amorphous 41.1Ta2O5·31.8La2O3·14In2O3·13.1SiO2 was studied in ML-r²SCAN+rVV10 (remark: a learned potential made the glass), where its energy of formation from the elements equals -3.2 eV/atom.